ML estimates for known or invented materials (not simulated directly)

ML-r2SCAN run on Hf3Cr2Sn6Au (Pbam, No. 55) finished: rigidity modulus = 47 GPa
ML-r2SCAN run on Zr2V2C3 (Pm, No. 6) finished: rigidity modulus = 136 GPa